Surrogate-model predictions for possibly hypothetical materials (not first-principles results)

[ML-r2SCAN+rVV10 with HSE06 band edges] Si3N4(10-10) (P31c) on GaP(110) (F-43m): valence offset (film less substrate) = -1.28 eV